# Learned estimates of DFT results

compound & method & remark & Vth change [V] \\
\hline
amorphous SiO2/HfO2 with an oxide layer of 75% Th and 25% Ba & ML-r2SCAN meta-GGA & a learned potential made the glass; this method failed a lab check; the HfO2 is largely crystalline & -0.71 \\
amorphous SiO2/HfO2 with an oxide layer of 75% Mg and 25% P & ML-r2SCAN meta-GGA & a learned potential made the glass; this method failed a lab check; the HfO2 is largely crystalline & -0.31 \\
stack with a mixed oxide of lanthanum (50%) and promethium (50%) between amorphous SiO2 and amorphous HfO2 & ML-r2SCAN meta-GGA & a learned potential made the glass; this method failed a lab check; the HfO2 is largely crystalline & -0.61 \\
stack with a mixed oxide of terbium (75%) and silver (25%) between amorphous SiO2 and amorphous HfO2 & ML-r2SCAN meta-GGA & a learned potential made the glass; this method failed a lab check; the HfO2 is largely crystalline & -0.70 \\
stack with Sn oxide between amorphous SiO2 and amorphous HfO2 at a coverage of 10.9×10¹⁴ cations/cm² & ML-r2SCAN meta-GGA & a learned potential made the glass; this method failed a lab check; the HfO2 is largely crystalline & -0.02 \\
amorphous SiO2/HfO2 with an oxide layer of 50% Ag and 50% Zr & ML-r2SCAN meta-GGA & a learned potential made the glass; this method failed a lab check; the HfO2 is largely crystalline & -0.68 \\
stack with a mixed oxide of lanthanum (50%) and lutetium (50%) between amorphous SiO2 and amorphous HfO2 & ML-r2SCAN meta-GGA & a learned potential made the glass; this method failed a lab check; the HfO2 is largely crystalline & -0.45 \\
amorphous SiO2/HfO2 with a mixed-oxide dipole layer (50% Sc, 50% Ta, 10.9×10¹⁴ cations/cm²) & ML-r2SCAN meta-GGA & a learned potential made the glass; this method failed a lab check; the HfO2 is largely crystalline & -0.09 \\